Ca2TiSnSi2O10 (P-1), Li on Ca's site, in the growth that favours it most / ML-r2SCAN with HSE06 band edges (remark: further charges may be stable) / formation energy with Fermi level in mid gap 0.7 eV
LaMnLu₃ (I4/mmm), (112) face / ML-BEEF-vdW, on RPBE's structures / adsorption energy of H by BEEF-vdW -0.8 eV
Cu (Fm-3m), dilute Mo solute / ML-r2SCAN / heat of solution from its element 2.0 eV
TiTaFeCoAs₂ (Pmm2) / ML-r2SCAN / hole mass 1.6 m_e